Estimated by a model fitted to DFT

K(110) on NiGe(011) (MnP structure)
functional: ML-predicted r2SCAN+rVV10
remark: this method has passed no lab check, and failed one on pairs that react
work of separation: 1.23 J/m²

orthorhombic Ag3AsS4(110) with an orthorhombic MgSiN2(100) overlayer
functional: ML-predicted r2SCAN+rVV10
work of separation: 0.98 J/m²